Rough figures, taken from calculations and perturbed at random

approximate HSE06 gives C on As's site next to Cu on Ga's site in cubic GaAs (remark: C_As–Cu_Ga(0) may not be converged) a binding energy with the Fermi level at the valence band's top of -0.48 eV.

approximate HSE06 predicts that an O interstitial beside an O atom at an interstitial site in monoclinic ZrO2 (remark: O_i–O_i(0) is lower with its parts further apart) has a ε(+1/0) above the valence band maximum of 1.57 eV.

approximate HSE06 predicts that the C_O-Zr_Hf pair in ferroelectric orthorhombic HfO2 has a transition level above valence band (+3/+1) of 2.94 eV.

approximate HSE06 predicts that Y(In) diffusing via V(In) in charge state -3 in In2O3 (space group Ia-3) (bixbyite) has a migration enthalpy (in all three dimensions) of 1.94 eV.

approximate HSE06 gives the Ga_Si-Cu_i pair in low quartz (SiO2) (remark: the host may rearrange around Ga_Si–Cu_i(-2); the host may rearrange around Cu_i(-1)) an equilibrium binding energy at the conduction band's bottom of -0.17 eV.

approximate r2SCAN gives Li atom at an interstitial site carrying total charge +1 in GaP (space group F-43m) (zinc-blende) a kinetic barrier to long-range diffusion (in all three dimensions) of 0.68 eV.

approximate HSE06 predicts that Be on the Ga site paired with substitutional Zr on the Ga sublattice in β-Ga2O3 (space group C2/m) has a binding energy (Fermi level at mid-gap) of 1.01 eV.

approximate HSE06 gives calcium substituting for gallium next to magnesium on the gallium site in wurtzite GaN a stabilization energy of the pair in Ca_Ga(0) + Mg_Ga(0) → Ca_Ga–Mg_Ga(0) of 0.78 eV.